Q: What does ML-r²SCAN+U give for monoclinic Hf$_{2}$ZrV$_{2}$Ge$_{3}$O$_{12}$ [No. 12]?
A: The modulus of rigidity (G) is 48.4 GPa.